# Approximate values from a learned model for materials that may not exist (not simulated directly)

ML-r2SCAN with hybrid band edges gives a-Ti0.9Mg0.1O1.9 deposited on 4H-SiC (remark: a learned potential made the glass; this method failed a lab check) an electron barrier of -0.4 eV.